Estimates for ideal, clean interfaces

Calculations on AuZn(111) on a PtO₂(010) substrate with surrogate r2SCAN+rVV10 (remark: this method failed a lab check: work of separation) yield a work per unit area to separate the interface into two free surfaces of 3 J/m^2. With surrogate r2SCAN+rVV10, we obtain for Zr(0001) on a Co₂MnGe(100) substrate a work per unit area to separate the interface into two free surfaces of 4.9 J/m^2. Calculations on Zr₃GeO₈(001) on a PtS(101) substrate with surrogate r2SCAN+rVV10 yield a work per unit area to separate the interface into two free surfaces of 1 J/m^2. With surrogate r2SCAN+rVV10, we obtain for P-3m1 Ti2O(10-10) on Pm-3m Sc3InN(110) a work per unit area to separate the interface into two free surfaces of 2.8 J/m^2. Calculations on LiC(011) on a BaSiO₃(001) substrate with surrogate r2SCAN+rVV10 yield a work per unit area to separate the interface into two free surfaces of 0.7 J/m^2. Calculations on an Al(111) coating on WSi-terminated W₅Si₃(110) (W5Si3 type) with surrogate r2SCAN+rVV10 (remark: this method has passed no lab check, and failed one on pairs that react) yield a reversible work per unit area to separate the interface into two free surfaces of 3.6 J/m^2. With surrogate r2SCAN+rVV10, we obtain for TaO₂(100) on a Nb₃Ge(110) substrate a work per unit area to separate the interface into two free surfaces of 2.3 J/m^2. With surrogate r2SCAN+rVV10, we obtain for Fm-3m Yb(100) on P4/nmm NdOBr(001) (remark: this method failed a lab check: work of separation) a work per unit area to separate the interface into two free surfaces of 0.6 J/m^2.